Rough figures, taken from calculations and perturbed at random

At the approximate HSE06 level, calcium on the zirconium site in monoclinic ZrO2 (remark: the host may rearrange around Ca_Zr(0)) shows a transition level for 0/-2 relative to the VBM of 1.53 eV.

At the approximate HSE level, the complex formed by a Si antisite on the C site and a vanadium atom occupying a Si lattice site in 4H-silicon carbide shows a transition level above valence band (+3/+2) of 0.39 eV.

According to approximate HSE06, a nearest-neighbor pair of a missing Al atom and N at an O site in theta-Al2O3 (C2/m) (remark: N_O–v_Al can rearrange into a lower defect) has a position of the 0/-2 level above the VBM of 3.07 eV.

At the approximate HSE06 level, C on Si's site next to a vacancy of Si in diamond cubic Si shows a +1/0 level relative to the VBM of 0.11 eV.